ML estimates for known or invented materials:

[ML-r²SCAN+rVV10] AgAlTeS (No. 4): c_v at 298 K = 0.31 kJ/(kg K)
[ML-DFT-r2SCAN] GaGeS3 (No. 162): c_v at 298 K = 0.47 kJ/(kg K)
[ML-DFT-r2SCAN] cadmium strontium sulfide CdSr3S4 (No. 215): c_v at 298 K = 0.38 kJ/(kg K)
[ML-DFT-r2SCAN] CaRhIrC6 (P312): c_v at 298 K = 0.36 kJ/(kg K)
[ML-r²SCAN+rVV10] CsHICl (No. 46): c_v at 298 K = 0.29 kJ/(kg K)
[ML-DFT-r2SCAN] Cs4Zr5As3I3O30 (No. 15): c_v at 298 K = 0.40 kJ/(kg K)
[ML-DFT-r2SCAN] SrHf(AsO4)2 (No. 147): c_v at 298 K = 0.41 kJ/(kg K)
[ML-DFT-r2SCAN] strontium titanium tantalum oxide Sr7Ti2Ta4O21 (No. 166): c_v at 298 K = 0.38 kJ/(kg K)
[ML-r²SCAN+rVV10] B (P63/mmc): c_v at 298 K = 0.96 kJ/(kg K)
[ML-DFT-r2SCAN] Y-Au compound YAu2 (No. 191): c_v at 298 K = 0.15 kJ/(kg K)
[ML-DFT-r2SCAN] sodium zinc silver fluoride Na3Zn2Ag9F24 (No. 81): c_v at 298 K = 0.52 kJ/(kg K)
[ML-r²SCAN+U] CsSnOF3 (No. 194): c_v at 298 K = 0.39 kJ/(kg K)
[ML-DFT-r2SCAN] sodium silver telluride Na3AgTe2 (No. 72): c_v at 298 K = 0.33 kJ/(kg K)
[ML-DFT-r2SCAN] Ba-Sr-In-Ni compound Ba3Sr2In45Ni10 (No. 191): c_v at 298 K = 0.23 kJ/(kg K)
[ML-DFT-r2SCAN] SrCuScAg3 (Cmcm): c_v at 298 K = 0.28 kJ/(kg K)
[ML-DFT-r2SCAN] BNH2 (No. 51): c_v at 298 K = 1.2 kJ/(kg K)
[ML-DFT-r2SCAN] ytterbium lutetium iron oxide Yb2LuFe3O9 (No. 5): c_v at 298 K = 0.36 kJ/(kg K)
[ML-DFT-r2SCAN] lithium tin fluoride Li5Sn2F13 (No. 12): c_v at 298 K = 0.78 kJ/(kg K)
[ML-DFT-r2SCAN] MgAc5Te8 (F-43m): c_v at 298 K = 0.16 kJ/(kg K)
[ML-DFT-r2SCAN] barium tin arsenide BaSn2As2 (No. 163): c_v at 298 K = 0.23 kJ/(kg K)
[ML-DFT-r2SCAN] barium aluminum gallium oxide BaAlGa3O7 (No. 146): c_v at 298 K = 0.46 kJ/(kg K)
[ML-DFT-r2SCAN] KMgBO3 (No. 15): c_v at 298 K = 0.84 kJ/(kg K)
[ML-DFT-r2SCAN] Rb3CaPb2S9 (R3): c_v at 298 K = 0.35 kJ/(kg K)
[ML-r²SCAN+U] V2SnBi4PO10 (P1): c_v at 298 K = 0.29 kJ/(kg K)